Surrogate-model predictions

Ta5B6 (111) (Cmmm)/Sr2Nb5O9 (001) (P4/mmm) junction; surrogate r²SCAN+rVV10; W_sep 1.91 J/m2
Nb3Al2C (110) (P4132)/Rb2TeCl6 (110) (Fm-3m) junction; surrogate r²SCAN+rVV10 (remark: this method failed a lab check: work of separation); W_sep 2.06 J/m2
V(110) on LiNbO3(11−20) (lithium niobate structure); surrogate r²SCAN+rVV10 (remark: this method failed a lab check: a work of adhesion's change between two substrates); W_sep 2.99 J/m2
ZnSe2 (110) (Pa-3)/LiO (10-12) (P63/mmc) junction; surrogate r²SCAN+rVV10; W_sep 0.54 J/m2